Surrogate-model predictions

* Ce(111) on TaN(110) (rock salt structure): ML-predicted r2SCAN+rVV10 (remark: this method has passed no lab check, and failed one on pairs that react) separation work 3.88 J m⁻²
* C2/c Ta2O5(110)/Pnma K2SO4(100) interface: ML-predicted r2SCAN+rVV10 ideal work of separation (W_sep) 0.71 J m⁻²
* F-43m GaAs(111)B/Fm-3m Mg2Sn(111) interface: ML-predicted r2SCAN+rVV10 ideal work of separation (W_sep) 1.28 J m⁻²
* I4/m Nb5Se4(100)/I-42d CuInSe2(110) interface: ML-predicted r2SCAN+rVV10 (remark: this method failed a lab check: work of separation) ideal work of separation (W_sep) 0.38 J m⁻²
* Pb(001) on PtSi(011) (MnP structure): ML-predicted r2SCAN+rVV10 (remark: this method has passed no lab check, and failed one on pairs that react) separation work 1.35 J m⁻²
* Fm-3m Rh2P(100)/Cmcm NiB(010) interface: ML-predicted r2SCAN+rVV10 ideal work of separation (W_sep) 3.87 J m⁻²
* Fd-3m Si(100)/P-3m1 Rb2PtC2(10-10) interface: ML-predicted r2SCAN+rVV10 ideal work of separation (W_sep) 0.94 J m⁻²
* Cmcm CaAg(010) on Fm-3m Au(100): ML-predicted r2SCAN+rVV10 ideal work of separation (W_sep) 2.32 J m⁻²